Estimated by a model fitted to DFT

bixbyite In2O3 in Ia-3, S on O's site next to Te on O's site by estimated hybrid DFT (HSE06) (remark: shallow levels aren't counted) -> (2+/4+) level relative to the valence band maximum 0.88 eV
A-type La2O3, selenium on the oxygen site adjacent to silicon on the lanthanum site by ML-hybrid DFT (HSE06) -> complex binding energy (> 0 is attractive) for (Se_O–Si_La)^{1-} from Se_O^{0} + Si_La^{1-} 1.11 eV
hexagonal BN, silicon on the boron site adjacent to the fluorine interstitial by estimated hybrid DFT (HSE06) -> complex binding energy (> 0 is attractive) for neutral pair from neutral constituents 4.57 eV
Ge in Fd-3m, Sn migration by the vacancy mechanism, diamond-cubic, on Ge's site, paired with a vacancy of Ge, charge +1 by ML-estimated DFT (r2SCAN) -> migration barrier 1.19 eV